Estimated by a model fitted to DFT

Formula  Method  Remark  Work of separation [J/m²]
β-W(110) on a cubic V3Sn(110) substrate  surrogate r2SCAN+rVV10  -  6.7
AlB2-type YSi2(10-11) on a trigonal SrZn2P2(0001) substrate  surrogate r2SCAN+rVV10  this method failed a lab check: work of separation  0.99
L10 NbIr(101) on a rock-salt LiH(100) substrate  surrogate r2SCAN+rVV10  this method failed a lab check: work of separation  1.48
interface between Cu3Au(111) and ZrO2(001) (baddeleyite structure)  surrogate r2SCAN+rVV10  this method failed a lab check: a work of adhesion's change between two substrates  0.9
orthorhombic V3B4(001) on a cubic ScF3(110) substrate  surrogate r2SCAN+rVV10  this method failed a lab check: work of separation  1.05
CrB-type TaB(010) on an orthorhombic NiSi(001) substrate  surrogate r2SCAN+rVV10  -  4.55
Pnma ZrPtGe(101) on Fd-3m HfW2(110)  surrogate r2SCAN+rVV10  -  4.27
Ru(0001) on NbSi2(11−21) (C40 structure)  surrogate r2SCAN+rVV10  this method has passed no lab check, and failed one on pairs that react  5.11
rhombohedral NaYS2(10-11) on an A-type Nd2O3(01-11) substrate  surrogate r2SCAN+rVV10  -  1.08
cubic Ca(110) on an orthorhombic CaZrO3(010) substrate  surrogate r2SCAN+rVV10  this method failed a lab check: work of separation  1.43
P63/mmc Ti(10-10) on C2/m Hf2Te(001)  surrogate r2SCAN+rVV10  -  2.55
cubic SrPd2(111) on a rhombohedral InBO3(10-11) substrate  surrogate r2SCAN+rVV10  this method failed a lab check: work of separation  1.85
grossite CaAl4O7(100) on a cubic Ge(111) substrate  surrogate r2SCAN+rVV10  -  0.75
δ-Ni2Si(001) on a rhombohedral Ga2O3(01-12) substrate  surrogate r2SCAN+rVV10  this method failed a lab check: work of separation  1.88
tetragonal Hf2Ge(101) on a rhombohedral Ti2O3(01-12) substrate  surrogate r2SCAN+rVV10  -  2.25
monoclinic BiO2(100) on a cubic LaN(100) substrate  surrogate r2SCAN+rVV10  -  1.32
Pm-3m YAg(111) on P6/mmm LaGa2(0001)  surrogate r2SCAN+rVV10  -  2.49
cubic Yb(100) on a rhombohedral MgCO3(10-14) substrate  surrogate r2SCAN+rVV10  this method failed a lab check: work of separation  0.67
L12 ThRh3(100) on a cubic Li2S(111) substrate  surrogate r2SCAN+rVV10  this method failed a lab check: work of separation  1.27
rock-salt TmN(100) on an orthorhombic ScAlO3(100) substrate  surrogate r2SCAN+rVV10  -  1.25
orthorhombic Sr3Sn2O7(100) on a tetragonal Cu2S(101) substrate  surrogate r2SCAN+rVV10  -  0.76
MAX-phase Zr2InN(10-10) on a cubic BeS(110) substrate  surrogate r2SCAN+rVV10  this method failed a lab check: work of separation  0.85
Sr(111) on SiO2(110) (rutile structure)  surrogate r2SCAN+rVV10  this method failed a lab check: a work of adhesion's change between two substrates  1.22
orthorhombic YGe3(010) on an α-NdB3O6(10-1) substrate  surrogate r2SCAN+rVV10  this method failed a lab check: work of separation  1.19